These calculated values have been blurred a little, so none is exact

compound & space group & case & method & remark & result \\
\hline
Rh & Fm-3m & Nb migration by the vacancy mechanism, fcc, on Rh's site, paired with a vacancy of Rh & approximate r²SCAN & - & 3D migration barrier 2.14 eV \\
bulk 2H-molybdenum disulfide & - & N–vacancy pair moving on the S sublattice, singly positive & approximate r²SCAN & In r2SCAN, at the highest saddle, a mostly empty level lies below the host's valence edge, so the defect may not quite hold this charge there & migration barrier in the (0 0 1) plane 3.66 eV \\
YF3 & Pnma & Sb migration by the interstitial mechanism, orthorhombic, charge -1 & approximate HSE06 & The r2SCAN search in 64 sites also met a path whose top is at only about 0.5 eV; The lowest form's or the saddle's largest moves, in the smaller cell and then in HSE06, add up to over 0.8 Å, so HSE06's value is less sure & migration barrier in the (0 1 0) plane 0.78 eV \\
zircon-type hafnium silicate & - & diffusion of interstitial Pt, doubly positive & approximate r²SCAN & - & energy barrier for migration along [0 0 1] 1.21 eV \\
zircon-type ZrSiO$_{4}$ & - & diffusion of interstitial S, doubly negative & approximate r²SCAN & In r2SCAN a form with the displaced host atom further from the guest, or the host further rearranged, lies up to 0.7 eV below the lowest compact form & energy barrier for migration along [0 0 1] 0.65 eV \\
SiGe & F-43m & Br migration by the interstitial mechanism, ordered zinc-blende, charge -1 & approximate r²SCAN & - & 3D migration barrier 1.69 eV \\
MgO (magnesium oxide) & - & diffusion of interstitial Li, singly positive & approximate HSE06 & - & 3D migration barrier 1.3 eV \\
hexagonal lanthanum oxide & - & diffusion of interstitial As, triply positive & approximate r²SCAN & The lowest form's or the saddle's largest moves, in the smaller cell and then in HSE06, add up to over 0.8 Å, so HSE06's value is less sure & migration barrier in the (0 0 1) plane 2.45 eV \\
rock-salt titanium carbide & - & Cr–vacancy pair moving on the Ti sublattice & approximate r²SCAN & The search reached its limit of time before it had tried every likely hop, so a lower path is likelier than usual; The C atoms round a vacancy of Ti can bond to each other in many ways, of which a search meets only some & 3D migration barrier 7.22 eV \\
bixbyite scandium oxide & - & diffusion of interstitial Li, singly positive & approximate r²SCAN & - & 3D migration barrier 1.05 eV \\
GaAs (gallium arsenide) & - & diffusion of interstitial Br, singly negative & approximate r²SCAN & - & 3D migration barrier 0.53 eV \\
CdTe (cadmium telluride) & - & diffusion of interstitial Ni, net charge 0 & approximate r²SCAN & The lowest form's or the saddle's largest moves, in the smaller cell and then in HSE06, add up to over 0.8 Å, so HSE06's value is less sure & 3D migration barrier 0.03 eV \\